| compound | theory | valence offset (film less substrate) [eV] |
|---|---|---|
| cubic potassium zinc fluoride (100) deposited on monoclinic tantalum pentoxide (100) | ML-r²SCAN+rVV10 with HSE06 band edges | -0.8 |